Estimated by a model fitted to DFT

{"formula": "RbN3(100) covered by HoTl(100)", "xc": "ML-estimated r2SCAN+rVV10", "remark": "this method failed a lab check: work of separation", "work of separation W_sep [J m-2]": 1.18}
{"formula": "Cmcm ScGe2(021) on F-43m CdS(110)", "xc": "ML-estimated r2SCAN+rVV10", "remark": "this method failed a lab check: work of separation", "work of separation W_sep [J m-2]": 0.98}
{"formula": "YPt2(110) covered by CoPt(001)", "xc": "ML-estimated r2SCAN+rVV10", "work of separation W_sep [J m-2]": 4.03}
{"formula": "AlSb(110) covered by hexagonal C(0001)", "xc": "ML-estimated r2SCAN+rVV10", "remark": "this method failed a lab check: work of separation", "work of separation W_sep [J m-2]": 0.22}
{"formula": "Cs2Se3(010) covered by Cu(100)", "xc": "ML-estimated r2SCAN+rVV10", "remark": "this method failed a lab check: work of separation", "work of separation W_sep [J m-2]": 1.15}
{"formula": "MgCu2(100) covered by Ta2Se3(10-1)", "xc": "ML-estimated r2SCAN+rVV10", "work of separation W_sep [J m-2]": 1.17}
{"formula": "CdBr2(0001) covered by TiAl3(101)", "xc": "ML-estimated r2SCAN+rVV10", "remark": "this method failed a lab check: work of separation", "work of separation W_sep [J m-2]": 0.38}
{"formula": "ScGe2(021) covered by NbP(101)", "xc": "ML-estimated r2SCAN+rVV10", "work of separation W_sep [J m-2]": 2.6}
{"formula": "hexagonal GaN(11-20) covered by FeS2(100)", "xc": "ML-estimated r2SCAN+rVV10", "work of separation W_sep [J m-2]": 2.37}
{"formula": "4H SiC(10-10) covered by MgAg(110)", "xc": "ML-estimated r2SCAN+rVV10", "remark": "this method failed a lab check: work of separation", "work of separation W_sep [J m-2]": 2.4}
{"formula": "Pna21 BeSiN2(100) on Cmcm Sr3Sn2O7(100)", "xc": "ML-estimated r2SCAN+rVV10", "work of separation W_sep [J m-2]": 1.65}
{"formula": "C2/m Sr2Ru3O10(10-1) on F-43m GaP(110)", "xc": "ML-estimated r2SCAN+rVV10", "remark": "this method failed a lab check: work of separation", "work of separation W_sep [J m-2]": 1.97}
{"formula": "AgYTe2(100) covered by Ag2BaSnSe4(001)", "xc": "ML-estimated r2SCAN+rVV10", "work of separation W_sep [J m-2]": 0.51}
{"formula": "Cu2CdGeTe4(001) covered by NdSb(100)", "xc": "ML-estimated r2SCAN+rVV10", "remark": "this method failed a lab check: work of separation", "work of separation W_sep [J m-2]": 0.95}
{"formula": "Pb3O4(100) covered by Mg3P2(110)", "xc": "ML-estimated r2SCAN+rVV10", "work of separation W_sep [J m-2]": 1.59}
{"formula": "Ni3Sn4(100) covered by YGe3(010)", "xc": "ML-estimated r2SCAN+rVV10", "work of separation W_sep [J m-2]": 2.73}
{"formula": "Pnma SrRuO3(100) on P6/mmm TiB2(0001)", "xc": "ML-estimated r2SCAN+rVV10", "work of separation W_sep [J m-2]": 4.17}
{"formula": "Pm-3m NbIr3(100) on Pm-3m CsPbF3(110)", "xc": "ML-estimated r2SCAN+rVV10", "remark": "this method failed a lab check: work of separation", "work of separation W_sep [J m-2]": 1.28}
{"formula": "P63/mmc PtSb(10-10) on P6/mmm YGa2(10-11)", "xc": "ML-estimated r2SCAN+rVV10", "work of separation W_sep [J m-2]": 1.63}
{"formula": "Be(0001) on top of δ-MoN-structured MoN(10−11)", "xc": "ML-estimated r2SCAN+rVV10", "remark": "this method has passed no lab check, and failed one on pairs that react", "work of separation W_sep [J m-2]": 3.39}
{"formula": "body-centered cubic W(110) covered by ScGe(010)", "xc": "ML-estimated r2SCAN+rVV10", "work of separation W_sep [J m-2]": 3.21}
{"formula": "I4/mmm HfH2(112) on I41/amd Sn(110)", "xc": "ML-estimated r2SCAN+rVV10", "work of separation W_sep [J m-2]": 1.76}
{"formula": "Bi2O2Te(112) covered by TlBiS2(0001)", "xc": "ML-estimated r2SCAN+rVV10", "work of separation W_sep [J m-2]": 0.38}
{"formula": "InBr(010) covered by Cu(100)", "xc": "ML-estimated r2SCAN+rVV10", "remark": "this method failed a lab check: work of separation", "work of separation W_sep [J m-2]": 0.98}